Estimated by a model fitted to DFT

Fe on Zr's site next to W on Hf's site in HfZrO4 in Pc (an ordered alloy) was studied in surrogate HSE06 (remark: shallow levels aren't counted), where its transition level above valence band (+1/0) equals 2.87 eV.
Within ML-HSE06, a complex of a substitutional Ag impurity at the La site and Cr at an interstitial site in hexagonal lanthana in P3̄m1, No. 164 (remark: shallow levels aren't counted) is found to have a transition level above valence band (+2/+1) of 1.82 eV.
Within ML-estimated HSE06, Be on Al's site next to Mo on Al's site in wurtzite AlN in P63mc (remark: shallow levels aren't counted) is found to have a transition level above valence band (+1/0) of 2.44 eV.
Mg on Ge's site next to S on O's site in α-quartz GeO2 in P3121 was studied in ML-HSE06 (remark: shallow levels aren't counted), where its transition level above valence band (+3/+2) equals 1.02 eV.
Within ML-HSE06, a complex of a substitutional Ca impurity at the In site and a substitutional S impurity at the O site in bixbyite indium(III) oxide (remark: shallow levels aren't counted) is found to have a transition level above valence band (+3/+1) of 1.34 eV.
Te on Ge's site next to a vacancy of Ge in diamond-cubic Ge in Fd-3m was studied in ML-predicted HSE06 (remark: shallow levels aren't counted), where its transition level above valence band (-1/-2) equals 0.43 eV.
A complex of a substitutional Ge impurity at the Si site and a Si self-interstitial in 4H-silicon carbide was studied in ML-HSE06 (remark: shallow levels aren't counted), where its transition level above valence band (0/-1) equals 2.88 eV.
A complex of a substitutional Re impurity at the Zn site and a substitutional Sn impurity at the In site in InGaZnO₄ (IGZO) in P2/m, No. 10 (alloy with ordered site occupancy) was studied in ML-predicted HSE06 (remark: shallow levels aren't counted), where its transition level above valence band (+3/+2) equals 2.34 eV.
Within ML-predicted HSE06, a complex of a substitutional Ta impurity at the Ga site and a substitutional Y impurity at the Ga site in wurtzite gallium nitride in P6₃mc, No. 186 (remark: shallow levels aren't counted) is found to have a transition level above valence band (+2/+1) of 2.48 eV.
O on Ge's site next to O on Si's site in zinc-blende SiGe in F-43m (an ordered alloy) was studied in surrogate HSE06 (remark: shallow levels aren't counted), where its transition level above valence band (0/-1) equals 1.01 eV.
F on O's site next to Sr on Al's site in α-Al2O3 in R-3c was studied in ML-HSE06 (remark: shallow levels aren't counted), where its transition level above valence band (0/-2) equals 7.6 eV.
Within estimated HSE06, a complex of a substitutional Fe impurity at the Hf site and a substitutional Lu impurity at the Hf site in ferroelectric orthorhombic hafnia (remark: shallow levels aren't counted) is found to have a transition level above valence band (0/-1) of 1.08 eV.
I on F's site next to Te on F's site in CaF2 in Fm-3m was studied in ML-HSE06 (remark: shallow levels aren't counted), where its transition level above valence band (+7/+5) equals 0.42 eV.
Ca on Ti's site next to a vacancy of Ti in rutile TiO2 in P42/mnm was studied in estimated HSE06 (remark: shallow levels aren't counted), where its transition level above valence band (-2/-6) equals 1.24 eV.
Within ML-predicted HSE06, a complex of a substitutional Be impurity at the Si site and C at an interstitial site in beta-silicon nitride in P6₃/m, No. 176 (remark: shallow levels aren't counted) is found to have a transition level above valence band (+2/+1) of 0.31 eV.
A complex of a substitutional F impurity at the N site and a substitutional Y impurity at the Si site in Si₂N₂O (disilicon dinitride oxide) in Cmc2₁, No. 36 was studied in ML-estimated HSE06 (remark: shallow levels aren't counted), where its transition level above valence band (+1/-1) equals 3.71 eV.